# Values estimated by a neural network (not calculations)

ML-r2SCAN run on AgCu2Y4 [Cc, No. 9] finished: atomic volume = 24.1 A^3/atom